These calculated values have been blurred a little, so none is exact

{"formula": "SiGe", "sg": "F-43m", "case": "He_int with charge 0, ordered zinc-blende", "xc": "approximate r2SCAN", "rate-limiting migration barrier (in all three dimensions) [eV]": 0.46}
{"formula": "wurtzite GaN", "case": "nearest-neighbour configuration of the Fe-on-Ga substitution and B substituting for Ga", "xc": "approximate HSE06", "energy of the 0/-1 transition above the valence band top [eV]": 2.7}
{"formula": "TiO2", "sg": "P42/mnm", "case": "silicon migration by the interstitial mechanism, rutile, charge +4", "xc": "approximate r2SCAN", "diffusion barrier (along [0 0 1]) [eV]": 0.94}
{"formula": "HfZrO4", "sg": "Pc", "case": "Mg_Hf-Si_Hf complex, an ordered alloy", "xc": "approximate HSE06", "remark": "the host may rearrange around Mg_Hf–Si_Hf(0); the host may rearrange around Mg_Hf(0)", "charge-neutral pair binding energy [eV]": 1.85}
{"formula": "α-quartz SiO2", "case": "carbon in place of one silicon atom paired with a vacancy on the silicon site", "xc": "approximate HSE06", "remark": "C_Si–v_Si(0) may not be converged; the host may rearrange around C_Si–v_Si(-1); C_Si–v_Si can rearrange into a lower defect", "0/-1 ionization level above the VBM [eV]": 3.55}
{"formula": "HfO2", "sg": "P21/c", "case": "Sc(Hf) diffusing via V(Hf) [-5], monoclinic", "xc": "approximate r2SCAN", "remark": "The guest and the vacancy have formal charges of one sign, so they may repel, and be kept together only by the definition", "rate-limiting migration barrier (along [0 0 1]) [eV]": 1.97}
{"formula": "corundum (Al2O3)", "case": "Ca in place of one Al atom paired with Mg on the Al site", "xc": "approximate HSE06", "remark": "the host may rearrange around Ca_Al–Mg_Al(+2)", "binding energy associated with Ca_Al(+1) + Mg_Al(+1) → Ca_Al–Mg_Al(+2) [eV]": 0.82}
{"formula": "litharge-type SnO", "case": "N_O-Na_Sn pair", "xc": "approximate HSE06", "neutral-state association energy [eV]": -1.3}
{"formula": "monoclinic ZrO2", "case": "nearest-neighbor pair of Y replacing a Zr atom and Ca in place of one Zr atom", "xc": "approximate HSE06", "defect-pair binding energy for Ca_Zr(-2) + Y_Zr(-1) → Ca_Zr–Y_Zr(-3) [eV]": -0.39}
{"formula": "C", "sg": "Fd-3m", "case": "interstitial H", "xc": "approximate HSE06", "thermodynamic charge transition level (+1/0) from the valence band [eV]": 1.65}
{"formula": "C-type Y2O3", "case": "O_i defect in the first coordination shell of the O interstitial", "xc": "approximate HSE06", "transition level above valence band (0/-2) [eV]": 1.65}
{"formula": "silicon", "case": "complex of Se in place of one Si atom and a Se atom occupying a Si site", "xc": "approximate HSE06", "energy lowering upon pairing, Se_Si(+1) + Se_Si(+1) → Se_Si–Se_Si(+2) [eV]": 1.26}